These calculated values have been blurred a little, so none is exact

We ran approximate HSE06 on the V(Si)–P(C) complex in 4H-CSi (remark: P_C–v_Si(-1) can rearrange into a lower defect; P_C–v_Si can rearrange into a lower defect; v_Si can rearrange into a lower defect) and found that its pair binding energy (P(C)[+] + V(Si)[2-] -> (P(C)–V(Si))[-], energy released on pairing) is 3.77 eV.